Calculated results with some random noise added

Within approximate HSE06, the O vacancy beside substitutional N on the O sublattice in rock-salt MgO is found to have a binding energy (Fermi level at mid-gap) of 0.87 eV.
Within approximate HSE06, silicon in place of one hafnium atom paired with yttrium on the hafnium site in baddeleyite-type HfO2 is found to have a transition level above valence band (0/-1) of 1.1 eV.
Within approximate HSE06, the V_Zn-V_Zn complex in zinc-blende ZnS (remark: v_Zn–v_Zn(0) can rearrange into a lower defect; v_Zn–v_Zn can rearrange into a lower defect) is found to have a binding energy of the complex formed via v_Zn(0) + v_Zn(0) → v_Zn–v_Zn(0) of 0.95 eV.
Substitutional boron on the silicon sublattice next to germanium at a silicon site in β-Si3N4 was studied in approximate HSE06, where its energy gain upon B_Si(-1) + Ge_Si(0) → B_Si–Ge_Si(-1) equals 0.5 eV.
Within approximate HSE06, Mg substituting for Zn paired with Sn on the In site in InGaZnO4 [P2/m] (an ordered alloy) is found to have a binding energy of the pair in charge state +1 of 0.41 eV.
Within approximate HSE06, the W_Hf-O_i pair in HfZrO4 [Pc] (an ordered alloy) (remark: W_Hf–O_i(-6) may not be converged; some electrons of W_Hf–O_i(-6) may be the host's own; some electrons of W_Hf(-4) may be the host's own) is found to have a complex binding energy for total charge -6 of -0.13 eV.
Substitutional Ca on the Al site next to a vacant Al site in α-Al2O3 was studied in approximate HSE06 (remark: Ca_Al–v_Al(+2) can rearrange into a lower defect; the host may rearrange around Ca_Al–v_Al(+2); Ca_Al–v_Al can rearrange into a lower defect; v_Al(+2) can rearrange into a lower defect; the host may rearrange around v_Al(+2); v_Al can rearrange into a lower defect), where its pair binding energy at total charge +2 equals 1.46 eV.
Within approximate HSE06, Ga on Si's site next to In on Si's site in silicon is found to have a charge transition level (-1/-2) below the conduction band minimum of -0.34 eV.